Properties predicted by machine learning for real and hypothetical materials:

ML-r2SCAN+rVV10 gives titanium hafnium oxide glass (Ti₀.₅₇Hf₀.₄₃O₂) (remark: a learned potential made the glass) a formation energy E_f of -3.5 eV atom⁻¹.
ML-r2SCAN+rVV10 gives P-3m1 Sb2Te(0001) on Pm-3m RbAu(110) (remark: this method failed a lab check) a work of separation of 0.5 J m⁻².
ML-r2SCAN predicts that Al–Ta–Sr glass (73 at.% Al, 22 at.% Ta and 5 at.% Sr) (remark: a learned potential made the glass) has a material density of 6.0 g/cc.
ML-r2SCAN+rVV10 gives Al3SiAg3Sn2Se12 in R3m (remark: without LO-TO splitting) a maximum zone-center phonon frequency (no LO-TO splitting) of 428 1/cm.